Estimated by a model fitted to DFT

Im-3m Cr(100) on Fm-3m SnTe(100) by ML-estimated r²SCAN+rVV10 (remark: this method failed a lab check: work of separation) => separation work 1.68 J/m^2
hexagonal AlN(0001)B grown on 6H SiC(0001)A by ML-estimated r²SCAN+rVV10 => separation work 7.13 J/m^2
Os(0001)–HfO2(001) (baddeleyite type) interface by ML-estimated r²SCAN+rVV10 (remark: this method failed a lab check: a work of adhesion's change between two substrates) => ideal work of separation (W_sep) 1.57 J/m^2
P-3m1 TiS2(0001) on Pnma Ca2Ge(001) by ML-estimated r²SCAN+rVV10 => separation work 1.39 J/m^2
cubic ZnS(110) grown on trigonal CaCd2As2(0001) by ML-estimated r²SCAN+rVV10 => separation work 0.57 J/m^2
hexagonal Si3N4(10-10) grown on PuBr3-type DyCl3(010) by ML-estimated r²SCAN+rVV10 => separation work 0.68 J/m^2
CoAl(110)–GeO2(110) (rutile type) interface by ML-estimated r²SCAN+rVV10 (remark: this method failed a lab check: a work of adhesion's change between two substrates) => ideal work of separation (W_sep) 1.75 J/m^2
rock-salt LaBi(100) grown on tetragonal TaAs(103) by ML-estimated r²SCAN+rVV10 => separation work 1.07 J/m^2
orthorhombic Cu2SnTe3(010) grown on cubic GeTe(100) by ML-estimated r²SCAN+rVV10 (remark: this method failed a lab check: work of separation) => separation work 0.45 J/m^2
P63/mmc Nd(0001) on C2/m MgV2O6(001) by ML-estimated r²SCAN+rVV10 (remark: this method failed a lab check: work of separation) => separation work 2.11 J/m^2
rock-salt InTe(111) grown on cubic FeNi3(111) by ML-estimated r²SCAN+rVV10 => separation work 2 J/m^2
hexagonal ZrB2(11-20) grown on tetragonal ZrH2(101) by ML-estimated r²SCAN+rVV10 => separation work 3.64 J/m^2
tetragonal NbAs(001) grown on tetragonal ZnP2(001) by ML-estimated r²SCAN+rVV10 (remark: this method failed a lab check: work of separation) => separation work 2.15 J/m^2
orthorhombic Cu2GeTe3(101) grown on hexagonal SrAgP(0001) by ML-estimated r²SCAN+rVV10 (remark: this method failed a lab check: work of separation) => separation work 1.03 J/m^2
rutile RuO2(100) grown on cubic ScPt3(110) by ML-estimated r²SCAN+rVV10 => separation work 2.81 J/m^2
hexagonal ZrNi3(10-10) grown on 413 MAX phase AlTi4N3(0001) by ML-estimated r²SCAN+rVV10 => separation work 5.17 J/m^2
trigonal AgScSe2(0001) grown on trigonal Pr2O2S(0001) by ML-estimated r²SCAN+rVV10 => separation work 0.97 J/m^2
hexagonal Zn(10-10) grown on δ-Ni2Si(100) by ML-estimated r²SCAN+rVV10 => separation work 2.98 J/m^2
C15 YPt2(110) grown on hexagonal Ti2AlC(0001) by ML-estimated r²SCAN+rVV10 => separation work 4.34 J/m^2
orthorhombic TiSi(001) grown on rhombohedral RbLuO2(10-14) by ML-estimated r²SCAN+rVV10 (remark: this method failed a lab check: work of separation) => separation work 1.29 J/m^2
tetragonal Mo3B2(100) grown on cubic ScPt(110) by ML-estimated r²SCAN+rVV10 => separation work 3.55 J/m^2
Im-3m W(100) on Cmcm V2B3(111) by ML-estimated r²SCAN+rVV10 => separation work 5.1 J/m^2
hexagonal NiAs(10-11) grown on fcc Cu(100) by ML-estimated r²SCAN+rVV10 => separation work 2.56 J/m^2
rhombohedral B13C2(0001) grown on hexagonal WS2(0001) by ML-estimated r²SCAN+rVV10 (remark: this method failed a lab check: work of separation) => separation work 0.99 J/m^2